Machine-learning estimates, not calculations

- HfSiO4 (I41/amd), single Ti atom replacing Si in the first coordination shell of a single Be atom replacing Hf: ML-estimated HSE06 charge-conserving binding energy for Be_Hf(+1) + Ti_Si(0) → Be_Hf–Ti_Si(+1) 0.95 eV
- silicon, S on Si's site next to interstitial Cr: ML-estimated HSE06 binding energy (positive if they attract) (S_Si(0) + Cr_i(0) → S_Si–Cr_i(0)) 1.4 eV
- 3C-SiC, nearest-neighbor pair of O at a C site and Mg replacing a C atom: surrogate HSE06 (remark: shallow levels aren't counted) E_C − ε(+1/0) 1.26 eV
- beta-Si3N4, Si_N-Sn_Si pair: estimated HSE06 binding energy (attraction positive) for Si_N(-1) + Sn_Si(0) → Si_N–Sn_Si(-1) 1.93 eV
- HfO2, interstitially diffusing Ni with charge +1, monoclinic: ML-HSE06 migration energy 2.62 eV
- α-quartz SiO2, Li_Si substitutional defect as a nearest neighbour of interstitial Si: ML-estimated HSE06 binding energy (positive if they attract) (Fermi level at mid-gap) 6.43 eV
- SnO2 (P42/mnm), migration of interstitial tellurium, rutile, charge +2: surrogate r2SCAN migration barrier 1.04 eV
- B1 MgO, As-on-Mg substitution in the first coordination shell of one Al atom in place of a host Mg atom: surrogate HSE06 binding energy (Fermi level at the conduction band's bottom) 1.33 eV
- corundum (Al2O3), complex of tantalum at an aluminum site and yttrium in place of one aluminum atom: ML-estimated HSE06 (remark: shallow levels aren't counted) energy of the -2/-3 transition above the valence band top 7.97 eV
- wurtzite AlN, In on Al's site next to Y on Al's site: estimated HSE06 binding energy in the neutral charge state -0.09 eV
- Ga2O3, Se on the O site paired with a O vacancy, q = 0, β-phase: estimated r2SCAN kinetic barrier to long-range diffusion 3.61 eV
- wurtzite GaN, O_N-K_i pair: ML-estimated HSE06 charge-neutral pair binding energy -0.16 eV